Approximate values from a learned model for known or invented materials

Calculations on trigonal BaBe₂AsP [P3̄, #147] with ML-r2SCAN and r2SCAN+rVV10 yield an εs of 15.4.
Calculations on P4/nmm HfSiS(001) on I4/mmm Pr2O2Te(103) with ML-r2SCAN+rVV10 with HSE06 band edges (remark: this method failed a lab check; 4f levels left out) yield a Schottky barrier Φn of 1.81 eV.
With ML-r2SCAN with HSE06 band edges, we obtain for Ag on Cd's site in Cu2CdGeSe2S2 [Fmm2] (in the growth that favours it most) (remark: further charges may be stable) a ΔHf (EF = E_VBM + Eg/2) of 0.21 eV.
Calculations on La(111) on NaCl(001) (rock salt structure) with ML-r2SCAN+rVV10 with HSE06 band edges yield a Schottky barrier Φn of 1.49 eV.
With ML-DD-r2SCANH with spin-orbit coupling, we obtain for trigonal AgNiAlF₆ [P3̄1c, #163] an estimated band gap Eg of 7.61 eV.
With ML-r2SCAN+rVV10 with HSE06 band edges, we obtain for ML molybdenum diselenide on a titanium ditelluride electrode (remark: this method failed a lab check) a Schottky barrier Φn of 1.15 eV.
With ML-r2SCAN, we obtain for amorphous (Al₂O₃)₀.₇₀₁(Ta₂O₅)₀.₁₄(ZrO₂)₀.₁₃₁(Sc₂O₃)₀.₀₂₈ (remark: a learned potential made the glass) an ε(0) of 11.4.
With ML-r2SCAN, we obtain for hexagonal Sc₅HfGa₃ [P6₃/mcm, #193] a G-modulus of 53 GPa.
Calculations on amorphous Si₆C₇₉N₁₅ (at.%, mass density 2.672 g cm⁻³) with ML-r2SCAN+rVV10 (remark: a learned potential made the glass) yield a formation energy of 0.33 eV/atom.
Calculations on amorphous P2Ti2O9 on SiGe3 with ML-r2SCAN with hybrid band edges (remark: a learned potential made the glass; this method failed a lab check) yield a CBM of P₂Ti₂O₉ relative to SiGe₃ of 1.33 eV.
With ML-r2SCAN, we obtain for amorphous As90B10 oxynitride with 52% N (remark: a learned potential made the glass) an ε(0) of 11.3.
With ML-r2SCAN, we obtain for monoclinic Ti₁₁NbGe₃Te₃O₆ [C2/m, #12] a bulk resistivity at room temperature of 111 μΩ·cm.
With ML-HSE06, we obtain for amorphous Y43Si20Mg19Al18 oxide (remark: a learned potential made the glass) an estimated E_gap (incl. tail states) of 5.30 eV.
With ML-r2SCAN, we obtain for orthorhombic NaCaBiWO₆ [Pna2₁, #33] an estimated band gap Eg of 3.63 eV.
With ML-r2SCAN, we obtain for Ti3LuC4 [Pm-3m] a bulk resistivity at room temperature of 11.2 μΩ·cm.
Calculations on amorphous (TiO₂)₀.₇₅₈(La₂O₃)₀.₁₅₅(Sc₂O₃)₀.₀₈₇ with ML-r2SCAN with HSE06's shift (remark: a learned potential made the glass; this method failed a lab check) yield an estimated Tauc-plot optical bandgap of 4.33 eV.
With ML-r2SCAN+rVV10, we obtain for amorphous W₁₄Ge₃₄Se₁₆S₃₆ (remark: a learned potential made the glass) a formation energy of -0.26 eV/atom.
With ML-HSE06 with spin–orbit coupling, we obtain for the InAs₀.₁₂₅P₀.₈₇₅/Al₀.₅Ga₀.₅As₀.₅₆₂₅Sb₀.₄₃₇₅ heterojunction, coherently strained to (110)-oriented GaSb (remark: this method failed a lab check) a VBM of InAs₀.₁₂₅P₀.₈₇₅ relative to Al₀.₅Ga₀.₅As₀.₅₆₂₅Sb₀.₄₃₇₅ of -0.45 eV.
With ML-r2SCAN+D3, we obtain for amorphous Ge₁₈As₁₁S₇₁ (remark: a learned potential made the glass) a formation energy of -0.16 eV/atom.
Calculations on a bilayer of SnTeSe₄ with ML-r2SCAN+rVV10 (remark: this method failed a lab check) yield an interfacial work of separation of 0.271 J m⁻².
With ML-PBEsol, we obtain for monoclinic Hf₃TaN [Cm, #8] a bulk resistivity at room temperature of 80 μΩ·cm.
With ML-r2SCAN, we obtain for K6Rb2H3O [P-42m] a G-modulus of 3.95 GPa.
With an ML model of a dielectric-dependent hybrid with spin–orbit coupling, we obtain for the potassium niobate/Ca₀.₅Pb₀.₅Hf₀.₇₅Ti₀.₂₅O₃ heterojunction, coherently strained to (001)-oriented NdGaO₃ (remark: this method failed a lab check) a CBM of Ca₀.₅Pb₀.₅Hf₀.₇₅Ti₀.₂₅O₃ relative to KNbO₃ of 1.63 eV.
Calculations on amorphous Sn₁₄Si₄₃Te₄₃ with ML-r2SCAN (remark: a learned potential made the glass) yield an ε(0) of 19.4.
Calculations on Cl on O's site in GaPO4 [P3121] (in the growth that favours it most) with ML-r2SCAN with HSE06 band edges (remark: further charges may be stable) yield a ΔHf (EF = E_VBM + Eg/2) of 1.24 eV.
With ML-r2SCAN, we obtain for the (010) surface of La2Zr2O7 [Pc] an ionization potential of 5.81 eV.
With ML-r2SCAN, we obtain for Th2Mg5BeAg4S12 [P2/m] an effective mass (holes) of 0.94 m0.
With ML-HSE06 with spin–orbit coupling, we obtain for In0.125Al0.375Ga0.5N/GaN on In0.375Ga0.625N(0001) (remark: this method failed a lab check) a VBM of In₀.₁₂₅Al₀.₃₇₅Ga₀.₅N relative to GaN of -0.17 eV.
With ML-r2SCAN, we obtain for tetragonal Li₃Pd₂ [I4/mmm, #139] an ωp of 5.74 eV.
With ML-r2SCAN, we obtain for the Zn_Ta + Ta_Zn antisite pair in trigonal Zn₃Ta₂O₈ [P3₁, #144] (charge: 0) a site-exchange energy for two neighboring atoms of 1.69 eV.
With ML-r2SCAN, we obtain for Nb4Si3N2 [Cmcm] (remark: without LO-TO splitting) a highest Γ-point phonon frequency of 613 cm⁻¹.
With ML-r2SCAN with hybrid band edges, we obtain for amorphous Sr₀.₆Ba₀.₄O on gallium nitride (remark: a learned potential made the glass; this method failed a lab check) a CBM of Sr₀.₆Ba₀.₄O₁ relative to GaN of 0.82 eV.